Surrogate-model predictions

- HfO2 (space group P21/c), migration of interstitial titanium, monoclinic, charge 0: estimated r2SCAN hopping barrier for long-range diffusion 2.69 eV